Estimates from a network trained on simulations

FrSrLiCa5TeSe6 [P-1] | ML-r²SCAN+rVV10 and r²SCAN | centre of the most intense infrared absorption band: 196 cm⁻¹
K2Li2Hf3W2O14 [P2_13, No. 198] | ML-r2SCAN | centre of the most intense infrared absorption band: 569 cm⁻¹
SnLaCuS3 [Pnma, No. 62] | ML-r2SCAN | centre of the most intense infrared absorption band: 156 cm⁻¹
In2Ga4Te3As2S3 [R3c, No. 161] | ML-r²SCAN+rVV10 and r²SCAN | centre of the most intense infrared absorption band: 300 cm⁻¹
Sr9Ca3Mg4Pd4O24 [Pm, No. 6] | ML-r²SCAN+U and HSE06 | centre of the most intense infrared absorption band: 516 cm⁻¹
Sr2Sc2O5 [C2/m, No. 12] | ML-r2SCAN | centre of the most intense infrared absorption band: 349 cm⁻¹
CdBeS2 [Cm] | ML-r2SCAN | centre of the most intense infrared absorption band: 481 cm⁻¹
SrCuPtO4 [Imma, No. 74] | ML-r²SCAN+U and HSE06 | centre of the most intense infrared absorption band: 504 cm⁻¹
HgFeTi4O10 [Amm2, No. 38] | ML-r²SCAN+U and HSE06 | centre of the most intense infrared absorption band: 348 cm⁻¹
BaCaAlGa3O8 [P-4, No. 81] | ML-PBEsol+U | centre of the most intense infrared absorption band: 727 cm⁻¹
Zn2CdTa2O8 [C2/c, No. 15] | ML-r²SCAN+U and HSE06 | centre of the most intense infrared absorption band: 519 cm⁻¹
Rb6AlSb3 [P2_1/m, No. 11] | ML-PBEsol+U | centre of the most intense infrared absorption band: 284 cm⁻¹